crystal; symmetry; theory; result
ScCr3Ge2; P6_3/mmc, hexagonal; ML-r2SCAN; imaginary part of the dielectric constant due to interband transitions at 1.5 eV 21.5
Zn3As2; Ia-3, cubic; ML-r2SCAN; widest phononic band gap 2 cm^-1
Sc9Zn3Ag11MoPd5; Cmmm; ML-r2SCAN; daylight transmittance of a 10 nm film 29.9 %
CaPdFeAs2; P4/nmm, tetragonal; ML-r2SCAN; lowest free-carrier plasma energy 1.24 eV